Estimates for ideal, clean interfaces

formula, theory, remark, ideal work of separation [J/m^2]
ThTe(110) on an AgScSe2(0001) substrate, ML-predicted r2SCAN+rVV10, this method failed a lab check: work of separation, 1.23
Pnma PdSi(011) on Im-3m Ra(110), ML-predicted r2SCAN+rVV10, -, 1.94
P63/mmc Ti2GaN(0001) on P-6m2 MoC(10-10), ML-predicted r2SCAN+rVV10, -, 6.72
hexagonal La(0001) on a Ti3SiC2(0001) substrate, ML-predicted r2SCAN+rVV10, -, 3.26
YGe3(010) on a TiCoSb(110) substrate, ML-predicted r2SCAN+rVV10, this method failed a lab check: work of separation, 2.62
film of Hf(0001) on Nb2C(01−11) (anti-CdI2 type), ML-predicted r2SCAN+rVV10, "this method has passed no lab check, and failed one on pairs that react", 4.08
AuSn(0001) on a Ni(100) substrate, ML-predicted r2SCAN+rVV10, -, 3.04
LaGa2(0001) on a MgS(100) substrate, ML-predicted r2SCAN+rVV10, this method failed a lab check: work of separation, 1.14
P4132 Ta3Al2C(110) on Fm-3m Cs2PtCl6(110), ML-predicted r2SCAN+rVV10, this method failed a lab check: work of separation, 1.6
Co(0001) on TaN(10−11) (ε-TaN structure), ML-predicted r2SCAN+rVV10, "this method has passed no lab check, and failed one on pairs that react", 3.46
TbHg(110) on a rhombohedral LaAlO3(11-20) substrate, ML-predicted r2SCAN+rVV10, this method failed a lab check: work of separation, 1.94
Tm(10-10) on a LaMg(110) substrate, ML-predicted r2SCAN+rVV10, -, 1.83
Im-3m Nb(110) on Pnnm FeP2(101), ML-predicted r2SCAN+rVV10, this method failed a lab check: work of separation, 4.94
TmAu(100) on a Si(100) substrate, ML-predicted r2SCAN+rVV10, this method failed a lab check: work of separation, 2.97
I4mm Pb2ZrTiO6(110) [perovskite (100)] on R-3m RbErO2(0001), ML-predicted r2SCAN+rVV10, -, 0.41
film of Ni(001) on NaTaO3(001) (orthorhombic perovskite type), ML-predicted r2SCAN+rVV10, this method failed a lab check: a work of adhesion's change between two substrates, 1.37
ScB2(0001) on a Ta2C(01-11) substrate, ML-predicted r2SCAN+rVV10, -, 5.31
Pd(110) on an AgScSe2(0001) substrate, ML-predicted r2SCAN+rVV10, this method failed a lab check: work of separation, 1.96
LiTa3O8(110) on a cubic C(100) substrate, ML-predicted r2SCAN+rVV10, -, 0.91
film of Ti(0001) on YSi(111) (CrB type), ML-predicted r2SCAN+rVV10, "this method has passed no lab check, and failed one on pairs that react", 2.86
MoP(10-10) on a NdCd(111) substrate, ML-predicted r2SCAN+rVV10, -, 2.52
BP(110) on a MgTa2O6(100) substrate, ML-predicted r2SCAN+rVV10, -, 2.72
Pd2B(110) on a V2O5(001) substrate, ML-predicted r2SCAN+rVV10, this method failed a lab check: work of separation, 0.93
I4/mmm WSi2(110) on P-6m2 WC(10-11), ML-predicted r2SCAN+rVV10, -, 4.61